Throughout this document, values are a machine-learned model's estimates of what the named functional would produce, not calculations or measurements. Some random noise has been added.

We report the estimated HSE06 attachment energy (one extra neutral interstitial joining a neutral cluster, positive if bound) for the vanadium interstitial attached to a complex of one vacancy and four Sb on adjoining lattice sites in diamond-cubic germanium (Fd-3m) as 1.7 eV.
[estimated HSE06] The total binding energy (neutral cluster relative to all its separate neutral parts, positive if bound) for the vacancy-centred SiIn3V cluster in diamond-cubic Ge (Fd-3m) is about 3.0 eV.
The estimated r2SCAN result for the best-site segregation energy of gallium substituting for Si located at the silicon(100)/a-Zr₀.₇La₀.₃O₁.₈₅ boundary (remark: an idealized interface; a learned potential made the glass) is about -0.3 eV.
The short answer is that the estimated r2SCAN interfacial segregation energy for the ruthenium interstitial at the plane of contact between Y₃Ge₅ (AlB2 type with ordered vacancies) and silicon(111) (remark: an idealized interface) is -1.73 eV.
Estimated HSE06 puts the binding energy (> 0 is attractive) for neutral pair from neutral constituents for interstitial C next to interstitial vanadium in α-Al2O3 (R-3c) at 4.63 eV.
[estimated r2SCAN+rVV10] The relaxed work of separation (impurity left on the energetically preferred surface) for the palladium(001)/rock salt-structured calcium oxide (001) boundary decorated with boron at 10.5 atoms per nm² (remark: this method failed a lab check: a work of adhesion's change between two substrates) is about 2.3 J/m^2.
Turning to sodium(110) bonded to TiO2-terminated cubic perovskite-structured strontium titanate (001) with 1.1e15 atoms/cm² of hydrogen in between (remark: not checked against measurements), the estimated r2SCAN relaxed work of separation amounts to 1.0 J/m^2.
For an interstitial carbon atom adjacent to an interstitial nickel atom in Ge, estimated HSE06 gives the binding energy of the complex for neutral pair from neutral constituents (isolated defects minus complex) as about 1.0 eV.
What does estimated r2SCAN+rVV10 give for the work of separation after relaxation of ruthenium aluminide (110) on CrB-structured tantalum monoboride (111) with 0.62 ML of chromium where the two meet (remark: this method has passed no lab check, and failed one on pairs that react)? about 4.56 J/m^2.
For S on Se's site next to interstitial Na in 2H-WSe2 (P63/mmc), the association energy (neutral defects, positive means attraction) expected from estimated HSE06 is 0.3 eV.
For the work of separation (relaxed separated slabs minus the joined interface, per unit area, with the impurity on its preferred side) of the platinum(111)/zirconia(210) (polar orthorhombic hafnia type) interface with a sheet density of 1.4e15 boron atoms per cm² (remark: this method failed a lab check: a work of adhesion's change between two substrates), estimated r2SCAN+rVV10 yields about 2.1 J/m^2.
For a single antimony atom replacing Ge at the junction of zirconium disilicide and germanium(110) (remark: an idealized interface), the estimated r2SCAN dopant segregation energy is -1.42 eV.
